Surrogate-model predictions

monoclinic ZrO2 (#14), complex formed by Fe at an interstitial site and a substitutional F impurity at the O site; ML-estimated HSE06 hybrid DFT; E_b (Fermi level at the host's own trapped hole's level, > 0 is attractive) -0.58 eV
Si, complex formed by H at an interstitial site and a substitutional Se atom; ML-HSE06 hybrid DFT; E_b (E_F at the VBM, > 0 is attractive) 0.33 eV
GaAs, complex formed by a substitutional Mn impurity at the Ga site and a substitutional Al impurity at the Ga site; ML-predicted HSE06 hybrid DFT; E_b (neutral pair from neutral constituents, > 0 is attractive) 0.05 eV
3C-SiC (F-43m), Be on Si's site next to S on Si's site; estimated HSE06 hybrid DFT; E_b (E_F at midgap, > 0 is attractive) 1.97 eV
GaN, complex formed by the N vacancy and a substitutional F impurity at the N site; surrogate HSE06 hybrid DFT; E_b (F(N) (q = 0) + V(N) (q = +1) -> (F(N)–V(N)) (q = +1), > 0 is attractive) 0.74 eV
Ge, complex formed by a substitutional Te atom and a substitutional Al atom; ML-HSE06 hybrid DFT; E_b (neutral pair from neutral constituents, > 0 is attractive) 1.59 eV
beta-Si3N4, complex formed by Be at an interstitial site and a substitutional Hf impurity at the Si site; ML-HSE06 hybrid DFT; E_b (Hf(Si) (q = 0) + Be(i) (q = 0) -> (Hf(Si)–Be(i)) (q = 0), > 0 is attractive) 1.09 eV
monoclinic HfO2 (#14), complex formed by a substitutional Nb impurity at the Hf site and a substitutional Mo impurity at the Hf site; ML-estimated HSE06 hybrid DFT; E_b (Mo(Hf) (q = 0) + Nb(Hf) (q = 0) -> (Mo(Hf)–Nb(Hf)) (q = 0), > 0 is attractive) 0.05 eV